Approximate values from a learned model for real and hypothetical materials (not calculations).

We ran ML-r2SCAN on Co5As2 in Ibam and found that its CIE 1976 lightness is 79.6. We ran ML-r2SCAN on rhombohedral Y8As3PS4 in No. 166 and found that its reflectance at 450 nm is 26.4 %. We ran ML-r2SCAN on tetragonal Mg2RhGa in No. 139 and found that its imaginary part of the dielectric constant due to interband transitions at 3 eV is 13.4. We ran ML-r²SCAN+rVV10 on MnO5 in Cmcm and found that its imaginary part of the dielectric constant due to interband transitions at 0.5 eV is 5.2. When orthorhombic MnNb3Ag4I6O26 in No. 62 (at 300 K) is calculated with ML-r2SCAN, the median τ of heat-carrying phonons is 5.2 ps. We ran ML-r2SCAN on monoclinic AgRh(SO4)2 in No. 12 and found that its m*_DOS (electrons) is 4.9 m_e. When tetragonal Mg2ReO4 in No. 87 is calculated with ML-HSE06, the crystallographic density Dx is 6.00 g/cm³. When a LuMg (100)/ZnSnP2 (100) Schottky contact is calculated with ML-r²SCAN+rVV10 with HSE06 band edges (remark: this method failed a lab check), the hole injection barrier is 0.82 eV. When CuSi10N4H4Se4Cl2 in C2/m is calculated with ML-r²SCAN+rVV10, the m*_DOS (electrons) is 2.9 m_e. We ran ML-r2SCAN on Ca2Zn8Hg3Se9S4 in P21 and found that its second-order elastic constant C12 is 41 GPa. We ran ML-r²SCAN with HSE06 band edges on ZrRu on Si(001) (remark: this method failed a lab check) and found that its hole injection barrier is 0.80 eV. We ran ML-r2SCAN on TaGa3Co2Ni6 in Amm2 and found that its reflectance at 450 nm is 51.5 %. We ran ML-r²SCAN+rVV10 on a-Si79C9N3H9 (at.%, 2.494 g/cc) (remark: a learned potential made the glass; the potential biases the coordination) and found that its average number of nearest neighbors per atom is 3.9. When monoclinic LuNbO4 in No. 15 (at 300 K) is calculated with ML-r2SCAN, the coherences' conductivity κC as a percentage of total lattice thermal conductivity is 8.7. When monoclinic Y3IrAu2 in No. 12 is calculated with ML-r2SCAN, the CIE 1976 lightness is 75.6. When monoclinic LaIrSi in No. 3 is calculated with ML-r2SCAN, the visible light transmission (VLT) through a 10 nm film is 25.4 %.